Estimates, from a fitted model

# ML-estimated coefficient of thermal expansion [10⁻⁶/K]; ML-estimated polycrystalline bulk modulus [GPa]
Mn2FeO2 | 12.3, 130
Ba2Y2Cu5O10 | 14.1, 101
B$_{2}$Ti$_{1.98}$Ru$_{0.02}$O$_{7}$ | 6.6, 122
Bi$_{0.63}$Sb$_{0.37}$ | 12.6, 35.8
MgCdO2 | 12.4, 147
Zr$_{0.9506}$Hf$_{0.0194}$Se$_{2}$ | 13.9, 35.9
Pb$_{2}$Sr | 20.9, 33.8
Sn$_{0.71}$Ge$_{0.29}$Te | 16.8, 34.0
Ti$_{6}$ZrSi$_{2}$ | 9.5, 120
Pt$_{4}$Ni$_{3}$ | 11.7, 240
ZnSr$_{2}$O$_{2}$I$_{2}$ | 20.7, 34.1
Li$_{1.9}$K$_{0.1}$O | 23.3, 74
Mn$_{0.97}$Ni$_{0.003}$Mg$_{0.017}$Ca$_{0.01}$SiO$_{3}$ | 9.8, 105
NaHBrF$_{7}$ (No. 2) | 39.8, 14.2
CuCa$_{2}$N$_{2}$ (No. 139) | 15.6, 80
AlP$_{0.947}$Sb$_{0.053}$ | 3.4, 88